Crystal, Space group, Theory, Result
tetragonal Zr5Ca2Sb, "I4/mcm, No. 140", ML-r2SCAN, solar absorptance at zero transmittance 42.7 %
trigonal InCrSnF6, "P3m1, No. 156", ML-r2SCAN+U, hole DOS effective mass 3.36 m0